crystal; theory; remark; barrier height Φ_Bp [eV]
TaB2–Ge (001) interface; ML-r2SCAN with HSE06 band edges; this method failed a lab check; 0.1
RuGa–InGaAs2 (001) interface; ML-r2SCAN with HSE06 band edges; this method failed a lab check; 0.5
ZrRh3 on GaP(001); ML-r2SCAN with HSE06 band edges; this method failed a lab check; 1.1
Ir2P–Cd2SeTe (001) interface; ML-r2SCAN with HSE06 band edges; this method failed a lab check; 0.9
Mo3S4–c-BN (001) interface; ML-r2SCAN with HSE06 band edges; this method failed a lab check; 2.4
RhGe on AlSb(110); ML-r2SCAN with HSE06 band edges; this method failed a lab check; 0.6
V3Pt–AlGaN2 (000-1) interface; ML-r2SCAN with HSE06 band edges; this method failed a lab check; 2.5
Cr3Ga–GaP (110) interface; ML-r2SCAN with HSE06 band edges; this method failed a lab check; 1.1
YNi on c-BN(110); ML-r2SCAN with HSE06 band edges; this method failed a lab check; 3.3
VCoSi–In2AsP (001) interface; ML-r2SCAN with HSE06 band edges; this method failed a lab check; 0.7
WGe2 on AlN(000-1); ML-r2SCAN with HSE06 band edges; this method failed a lab check; 3.1
Pd3B–c-BN (110) interface; ML-r2SCAN with HSE06 band edges; this method failed a lab check; 3.3
WGe2–InAs (110) interface; ML-r2SCAN with HSE06 band edges; this method failed a lab check; 0.7
PtTe on CdS(0001); ML-r2SCAN with HSE06 band edges; this method failed a lab check; 1.8
LaGa2–GaN (000-1) interface; ML-r2SCAN with HSE06 band edges; this method failed a lab check; 2.1
Pd–Si (110) interface, with Te segregated at the interface; ML-r2SCAN with HSE06 band edges; this method failed a lab check; 0.7
Sc3FeC4–GaN (0001) interface; ML-r2SCAN with HSE06 band edges; this method failed a lab check; 2.3
K–H-terminated diamond (110) interface; ML-r2SCAN with HSE06 band edges; this method failed a lab check; 1.3
ZrAl3–InAlP2 (110) interface; ML-r2SCAN with HSE06 band edges; this method failed a lab check; 1.3
Tl–c-BN (001) interface; ML-r2SCAN with HSE06 band edges; this method failed a lab check; 2.8
ScPd2Ga–AlGaSb2 (001) interface; ML-r2SCAN with HSE06 band edges; this method failed a lab check; 0.5
MoB–CdS (10-10) interface; ML-r2SCAN with HSE06 band edges; this method failed a lab check; 2.0
VSn2–GaAs (001) interface; ML-r2SCAN with HSE06 band edges; this method failed a lab check; 0.5
HfSn on AlGaN2(10-10); ML-r2SCAN with HSE06 band edges; this method failed a lab check; 2.7
CaAu5 on Ga2AsP(001); ML-r2SCAN with HSE06 band edges; this method failed a lab check; 0.8
HfN–SiGe (110) interface; ML-r2SCAN with HSE06 band edges; this method failed a lab check; 0.3
Ba on AlN(0001); ML-r2SCAN with HSE06 band edges; this method failed a lab check; 3.9
LaRu2–α-Ga2O3 (0001) interface; ML-r2SCAN with HSE06 band edges; this method failed a lab check; 4.5
IrGe–AlN (000-1) interface; ML-r2SCAN with HSE06 band edges; this method failed a lab check; 2.8
AuAl2–AlN (0001) interface; ML-r2SCAN with HSE06 band edges; this method failed a lab check; 3.2
Zr2Ga on ZnO(000-1); ML-r2SCAN with HSE06 band edges; this method failed a lab check; 2.5
PdSn3–CdZnTe2 (110) interface; ML-r2SCAN with HSE06 band edges; this method failed a lab check; 0.8